Throughout this document, values are a machine-learned model's estimates of what the named functional would produce, not calculations or measurements. Some random noise has been added.

System: the SbMgV complex in Ge (Fd-3m); functional: ML-estimated HSE06; total association energy (energy released when the vacancy and all dopants come together, all species neutral): 3.9 eV.
Based on ML-estimated HSE06, the total binding energy (fully separated minus clustered, neutral charge states throughout) for a vacant site bordered by one Zn and two P in substitutional positions in Si (Fd-3m) is estimated at 5.2 eV.
At the ML-estimated HSE06 level, the binding energy (separated minus paired, all defects neutral) for an interstitial H atom in the first coordination shell of the Cr_i defect in SiGe is 1.6 eV.
ML-estimated HSE06 predicts the pairwise binding energy for one Be atom in place of a host Si atom and P occupying one Ge site in adjacent positions in the SiGe, ordered as zinc blende (the real alloy is random) lattice (remark: all defects neutral) to be 1.7 eV.
Modelling germanium containing the Bi-on-Ge substitution and P substituting for Ge as nearest neighbours with ML-estimated HSE06, one finds that the neutral complex binding energy is about 0.21 eV.
ML-estimated HSE06 trapping energy (energy released when the neutral cluster binds one more neutral interstitial) for the dopant-decorated vacancy BeV in Ge (Fd-3m) after capturing the Ru interstitial: about 3.9 eV.
For the binding energy (energy released when two neutral defects form a neutral pair) of the B_Si substitutional defect as a nearest neighbour of the Pd-on-Si substitution in silicon, ML-estimated HSE06 yields 0.2 eV.
For the pair binding energy for SiGe containing Sb substituting for Ge and the Co-on-Ge substitution as nearest neighbours (remark: all defects neutral), the ML-estimated HSE06 value is 1.49 eV.
Note that the ML-estimated HSE06 defect-pair binding energy for the Au-on-Ge substitution directly beside a single Mn atom replacing Si in SiGe, ordered as zinc blende (the real alloy is random) (remark: all defects neutral) is 0.40 eV.
The entry for the nearest-neighbour configuration of a single H interstitial and one H atom in an interstitial position in SiGe, ordered as zinc blende (the real alloy is random) records the ML-estimated HSE06 binding energy (separated minus paired, all defects neutral) as 2.49 eV.
ML-estimated HSE06 | the defect in Si made by adding an interstitial Sc atom to a single CV defect | interstitial binding energy (relative to the existing neutral cluster and a distant neutral interstitial, positive if bound) | 4.50 eV
The value we adopt for the ML-estimated HSE06 pair stabilization energy (energy saved by combining two neutral defects into a neutral complex) of a complex of Ta at an interstitial site and a substitutional H atom at nearest-neighbour separation in Si is 2.91 eV.
Based on ML-estimated HSE06, the complex binding energy (sum of the two neutral formation energies minus that of the neutral pair) for one Ag atom in an interstitial position with the Fe-on-Ge substitution as its nearest neighbour in SiGe, ordered as zinc blende (the real alloy is random) is estimated at 1.67 eV.
